Properties predicted by machine learning for possibly hypothetical materials (not simulated directly).

Calculations on amorphous 36.2La2O3·36.2Nb2O5·27.6WO3 with ML-r2SCAN with HSE06's shift (remark: a learned potential made the glass; this method failed a lab check) yield an estimated Tauc gap energy ET of 4.44 eV.
With ML-DFT-r2SCAN, we obtain for paired As-on-Si and Si-on-As antisites in Si2InAs (I-42d) (charge: 0) a defect formation energy E_form of a closely spaced antisite pair of 0.87 eV.
With ML-r2SCAN+rVV10 with HSE06 band edges, we obtain for Ru(0001) on YAlO3(100) (orthorhombic perovskite structure) an electron Schottky barrier of 3.41 eV.
Calculations on CuPd (110)/tantalum(V) nitride (110) with ML-r2SCAN+rVV10 with HSE06 band edges yield an electron Schottky barrier of 0.62 eV.
Calculations on BaZrTe3 (Pnma) with ML-DFT-r2SCAN yield a bulk modulus of 36.0 GPa.
Calculations on sodium (110)/TaN-terminated ditantalum nitride (−12−11) with ML-r2SCAN+rVV10 (remark: this method failed a lab check) yield a work of separation of 1.19 J m⁻².
With ML-r2SCAN+rVV10, we obtain for Cs2TeS4 (I4/m) an isotope-pure κph at T = 300 K, averaged over directions (BTE, r2SCAN) of 0.83 W m⁻¹ K⁻¹.
With ML-r2SCAN+rVV10, we obtain for Sn2TeMoSe3 (P3112) an E_f of -0.42 eV/atom.